Estimates, from a fitted model

Columns: ML-estimated fundamental gap [electron volts]; ML-estimated room-temperature thermal conductivity [W/(m K)]
ZnAsSe3 (R-3) = 1.78 1.37
Li2VI3O11 = 2.56 1.09
Bi4Mg7Se13 = 1.12 0.90
ScBr0.9OF0.1 = 4.75 4.28
GdCrSe3 = 0.60 1.50
orthorhombic Al1.92B0.08TiO5 (Cmcm, No. 63) = 3.92 5.9
Pb0.4Ca0.3Sr0.3MoO3.6Se0.4 = 2.40 1.37
CdMo5P4WO28 = 2.75 2.74
AlRe2NO5 = 1.28 6.1
B2.8GeN1.2O9Rb2 = 4.41 1.62
RbFeP4H2O13 = 2.84 2.59
K3MoClO4 (P4/nmm) = 4.64 1.47
ZnK2SiS4 = 3.97 1.19
Ba2V3.6Sb0.4Te3Se18 = 1.07 0.58
Ga0.95Al0.05N = 3.43 48.3
NaLa0.01Se8Ga0.99Ge3 = 2.37 0.74